Surrogate-model predictions

copper aluminum oxide (01-12) [R-3m] on top of alumina(100) [C2/m]; estimated r²SCAN+rVV10; work of separation: 1.5 J/m²